Approximate values from a learned model for possibly hypothetical materials.

Formula & Space group & System & Theory & Result \\
\hline
Cs$_3$BAsP & Cc & - & ML-r2SCAN+rVV10 & mean lattice thermal conductivity with one isotope of each element at 300 K by the Boltzmann equation in r2SCAN 0.4 W/(m K) \\
Ba2SiSe4 & Ama2 & at 300 K & ML-r2SCAN+rVV10 & isotopically pure lattice thermal conductivity 0.5 W/(m K) \\
W$_{16}$Ge$_{16}$S$_{15}$ & R3 & - & ML-DFT (r2SCAN) & mean lattice thermal conductivity with one isotope of each element at 300 K by the Boltzmann equation in r2SCAN 11 W/(m K) \\
Si$_2$Ni$_3$Se$_5$S$_2$ & Pma2 & at 300 K & ML-DFT (r2SCAN) & isotopically pure lattice thermal conductivity 7 W/(m K) \\
CaPbV2O8 & Cm & at 300 K & ML-r2SCAN+U & isotopically pure lattice thermal conductivity 2.0 W/(m K) \\
Fr$_2$Se$_3$ & Cmc2$_1$ & at 300 K & ML-r2SCAN+rVV10 & isotopically pure lattice thermal conductivity 0.4 W/(m K) \\
Na$_2$Cd$_5$In$_4$Se$_{12}$ & Pc & - & ML-DFT (r2SCAN) & mean lattice thermal conductivity with one isotope of each element at 300 K by the Boltzmann equation in r2SCAN 1.2 W/(m K) \\
Ca3LaSb3 & Pnma & - & ML-DFT (r2SCAN) & mean lattice thermal conductivity with one isotope of each element at 300 K by the Boltzmann equation in r2SCAN 1.5 W/(m K) \\
SrMn$_4$O$_9$ & Cmc2$_1$ & temperature: 300 & ML-DFT (r2SCAN) & mean lattice thermal conductivity with one isotope of each element at 300 K by the Boltzmann equation in r2SCAN 8 W/(m K) \\
CdSiAsP & I2$_1$2$_1$2$_1$ & - & ML-r2SCAN+rVV10 & mean lattice thermal conductivity with one isotope of each element at 300 K by the Boltzmann equation in r2SCAN 9 W/(m K) \\
AgMgInF$_6$ & P$\bar{3}$1c & at 300 K & ML-DFT (r2SCAN) & isotopically pure lattice thermal conductivity 1.5 W/(m K) \\
ZnGa$_2$Rh$_2$Se$_2$S$_5$ & P2$_1$/c & - & ML-r2SCAN+rVV10 & mean lattice thermal conductivity with one isotope of each element at 300 K by the Boltzmann equation in r2SCAN 13 W/(m K) \\